Machine-learning estimates, not calculations

| crystal | functional | remark | interfacial work of separation [J m-2] |
|---|---|---|---|
| TaNi3(010)/CsICl2(12-32) | estimated r2SCAN+rVV10 | this method failed a lab check: work of separation | 2 |